Machine-learning estimates, not calculations

corundum-type In₂O₃(011̄2) covered by W(110); ML-predicted r2SCAN+rVV10 (remark: this method failed a lab check: a work of adhesion's change between two substrates); work of separation 3.06 J/m²
orthorhombic PtSi(011) on trigonal La₂O₃(0001); ML-predicted r2SCAN+rVV10 (remark: this method failed a lab check: work of separation); work of separation 1.72 J/m²
orthorhombic Si₂N₂O(110) on orthorhombic BiGaO₃(100); ML-predicted r2SCAN+rVV10; work of separation 2.49 J/m²
rhombohedral Al₂O₃(0001) on orthorhombic Ba₂PdF₆(111); ML-predicted r2SCAN+rVV10; work of separation 1.27 J/m²
cubic LaTe(100) on orthorhombic Pt₃Ge₂(100); ML-predicted r2SCAN+rVV10; work of separation 2.25 J/m²
Fd-3m MgCu2(111) on Pm-3m LaMg(111); ML-predicted r2SCAN+rVV10; work of separation 2.49 J/m²
F-43m ZnTe(110) on R-3c LaAlO3(11-20); ML-predicted r2SCAN+rVV10; work of separation 0.7 J/m²
cubic BaNbO₃(111) on cubic YZn(100); ML-predicted r2SCAN+rVV10; work of separation 2 J/m²
cubic HfMo₂(100) on cubic Ca₂Ta₂O₇(100); ML-predicted r2SCAN+rVV10 (remark: this method failed a lab check: work of separation); work of separation 2.52 J/m²
P42/mnm TiO2(100) on P3221 SiO2(10-11); ML-predicted r2SCAN+rVV10; work of separation 2.39 J/m²
hexagonal Ta₂AlC(0001) on tetragonal RuO₂(110); ML-predicted r2SCAN+rVV10; work of separation 4.92 J/m²
hexagonal Nb₃S₄(101̄0) on cubic ErMg(110); ML-predicted r2SCAN+rVV10; work of separation 2.26 J/m²